{"compound": "Li2BaPd3O8", "space_group": "R-3m", "method": "ML-DFT (r2SCAN)", "me* [mₑ]": 1.71}